Estimates, from a fitted model

# ML-estimated band gap E_g [eV]
Ce2Br3P 2.09
Eu$_{3}$RhO$_{6}$ 2.35
LiYb(PS$_{3}$)$_{2}$ 1.77
Cs$_{20}$Si$_{3}$Sn$_{8}$S$_{12}$ 1.69
Bi(BrO$_{3}$)$_{3}$ 3.83
Nb1.92Ta0.08Tl4S11 1.75
Mg$_{0.8}$Ba$_{0.2}$MnN$_{2}$ (R$\bar{3}$m) 1.10
Na$_{2}$HfTeO$_{2}$ 2.52
europium tantalate 4.40
Cs$_{2}$Zn$_{0.25}$Mn$_{2.75}$S$_{4}$ (Ibam) 2.69
In$_{2}$Se$_{2.7}$S$_{0.3}$ 1.66
Li2.85Rb0.15AlP2 2.56
HfRb2Cl6 5.25
Cu$_{0.89}$Al$_{1.11}$Se$_{1.9}$ 2.66
CaFBiS$_{2}$ 1.08
Eu$_{0.8}$La$_{0.2}$NbO$_{4}$ 4.36
Mg$_{1.5}$Ba$_{0.5}$HN 2.24
Zn$_{0.97}$Co$_{0.03}$S 3.56
Nd$_{1.95}$Sm$_{0.05}$Pt$_{2}$Se$_{7}$ 0.83
Hf6InAgP2O7 1.54
Ca$_{0.9}$Sr$_{0.1}$GeO$_{3}$ (Pnma) 4.45
PPb$_{0.33}$Ta$_{0.67}$Se$_{3}$ 1.23
Cs$_{2}$Ca$_{3}$(B$_{4}$O$_{7}$)$_{4}$ 5.80
Ba3AsP 0.98
Sm3Sc0.1B0.9S3O3 2.46
Cs$_{2}$CdGa$_{4}$Sb$_{4}$Se$_{2}$ 0.94
Al$_{4}$Si$_{0.5}$Ge$_{0.5}$C$_{4}$ 2.39
Ge(Hg$_{2}$S$_{3}$)$_{2}$ 1.84
K$_{2}$Ga$_{3}$AgTe$_{6}$ 1.14
KSbTe$_{2}$O$_{6}$ 3.75
TiCuS$_{2}$ 0.79
Cu2CdGeS1.28Se2.72 1.54